Machine-learning estimates, not calculations

When Fd-3m HfMo2(111) on P42/mnm IrO2(101) is calculated with ML-predicted r²SCAN+rVV10, the work of separation is 5.85 J m-2. We ran ML-predicted r²SCAN+rVV10 on α-Al(100)/cubic ZrC(100) and found that its work of separation is 2.24 J m-2. We ran ML-predicted r²SCAN+rVV10 on cubic La(111)/TiO₂(110) (P4₂/mnm) (remark: this method failed a lab check: work of separation) and found that its work of separation is 2.67 J m-2. When an AgMg(110)/Ta₂C(011̄2) stack is calculated with ML-predicted r²SCAN+rVV10 (remark: this method has passed no lab check, and failed one on pairs that react), the work of separation is 2.41 J m-2. We ran ML-predicted r²SCAN+rVV10 on Pmmn Cu3Al(001) on R-3m SrSn2As2(0001) and found that its work of separation is 1.13 J m-2. When kagome CoSn(101̄0)/tetragonal Pt₃Ge(211) is calculated with ML-predicted r²SCAN+rVV10, the work of separation is 3.2 J m-2. When hexagonal Dy(0001)/tetragonal Ba₂ZnN₂(101) is calculated with ML-predicted r²SCAN+rVV10 (remark: this method failed a lab check: work of separation), the work of separation is 1.55 J m-2. We ran ML-predicted r²SCAN+rVV10 on monoclinic Co₂Al₉(001)/orthorhombic YCuS₂(100) (remark: this method failed a lab check: work of separation) and found that its work of separation is 1.03 J m-2. When cubic HfW₂(100)/orthorhombic Sr₃As₄(110) is calculated with ML-predicted r²SCAN+rVV10 (remark: this method failed a lab check: work of separation), the work of separation is 2.94 J m-2. We ran ML-predicted r²SCAN+rVV10 on I4/mcm Zr2Si(101) on P63/mmc Re(0001) and found that its work of separation is 4.01 J m-2. We ran ML-predicted r²SCAN+rVV10 on trigonal Ta₂C(0001)/orthorhombic LaRh(010) and found that its work of separation is 2.94 J m-2. We ran ML-predicted r²SCAN+rVV10 on cubic Fe₃O₄(100)/cubic BN(100) (remark: this method failed a lab check: work of separation) and found that its work of separation is 2.01 J m-2.